Approximate values from a learned model for materials that may not exist (not calculations):

ML-DFT-r2SCAN run on amorphous Al50Si50 oxide (remark: a learned potential made the glass) finished: DC dielectric constant = 5.66
ML-DFT-r2SCAN run on non-crystalline 62SiO2–38TeO2 (mol%) (remark: a learned potential made the glass) finished: DC dielectric constant = 8.1
ML-DFT-r2SCAN run on non-crystalline 57.1HfO2–21.4Sc2O3–13.6Al2O3–7.9Ta2O5 (mol%) (remark: a learned potential made the glass) finished: DC dielectric constant = 17.9
ML-DFT-r2SCAN run on non-crystalline 58.2HfO2–21.3La2O3–20.6Nb2O5 (mol%) (remark: a learned potential made the glass) finished: DC dielectric constant = 21.6
ML-DFT-r2SCAN run on non-crystalline P4S72Se24 (remark: a learned potential made the glass) finished: DC dielectric constant = 5.29
ML-DFT-r2SCAN run on amorphous Hf85Ta15 oxide (remark: a learned potential made the glass) finished: DC dielectric constant = 19.4
ML-DFT-r2SCAN run on non-crystalline 75GeO2–25Na2O (mol%) (remark: a learned potential made the glass) finished: DC dielectric constant = 7.7
ML-DFT-r2SCAN run on amorphous Al35Zn34Si31 oxide (remark: a learned potential made the glass) finished: DC dielectric constant = 7.9
ML-DFT-r2SCAN run on non-crystalline 70TeO2–30ZnO (mol%) (remark: a learned potential made the glass) finished: DC dielectric constant = 18.3
ML-DFT-r2SCAN run on non-crystalline 50.4Al2O3–39.1WO3–10.5SrO (mol%) (remark: a learned potential made the glass) finished: DC dielectric constant = 8.9
ML-DFT-r2SCAN run on non-crystalline Sn0.7B0.3O1.023N0.551 (remark: a learned potential made the glass) finished: DC dielectric constant = 18.9
ML-DFT-r2SCAN run on non-crystalline 84.4GeO2–10.4B2O3–5.2Al2O3 (mol%) (remark: a learned potential made the glass) finished: DC dielectric constant = 5.45
ML-DFT-r2SCAN run on a-Zr85C15 (2.515 g/cm3) (remark: a learned potential made the glass) finished: DC dielectric constant = 17.5
ML-DFT-r2SCAN run on non-crystalline 67.5HfO2–32.5B2O3 (mol%) (remark: a learned potential made the glass) finished: DC dielectric constant = 11.2
ML-DFT-r2SCAN run on non-crystalline 37.6Al2O3–33.3Lu2O3–29.1TiO2 (mol%) (remark: a learned potential made the glass) finished: DC dielectric constant = 13.6
ML-DFT-r2SCAN run on amorphous Al77Sr11Si12 oxynitride with 16% N (remark: a learned potential made the glass) finished: DC dielectric constant = 8.9